{"formula": "Ca5Cu", "sg": "#123", "xc": "ML-r²SCAN", "elastic constant (C11) [GPa]": 38}
{"formula": "V6Ni16Si7", "sg": "#225", "xc": "ML-r²SCAN", "lead of parallel spins over the best other order [meV per magnetic atom]": -16}
{"formula": "LaScSe3", "sg": "#146", "xc": "ML-HSE06", "estimated least direct gap [eV]": 2.3}
{"formula": "BiInSe2", "sg": "#160", "xc": "ML-r2SCAN shifted to the HSE06 gap+SOC", "refractive index at long wavelengths": 4.9}
{"formula": "Ga2VO4(PO4)", "sg": "#26", "xc": "ML-HSE06", "estimated least direct gap [eV]": 4.6}
{"formula": "Mo2WI9O3", "sg": "#39", "xc": "ML-r2SCAN+U+rVV10", "Debye temperature of the mean phonon frequency [K]": 334}
{"formula": "SrYAg", "sg": "#107", "xc": "ML-r²SCAN", "reflectance (550 nm) [%]": 55}
{"formula": "Ca4GaNbO8", "sg": "#14", "xc": "ML-r²SCAN", "volume [Å³ per atom]": 13}